Estimated by a model fitted to DFT

| Crystal | Functional | Remark | Ideal work of separation (W_sep) [J/m^2] |
|---|---|---|---|
| TaAs2(20-1) (C2/m)/La2O2Te(101) (I4/mmm) stack | ML-predicted r2SCAN+rVV10 | this method failed a lab check: work of separation | 0.8 |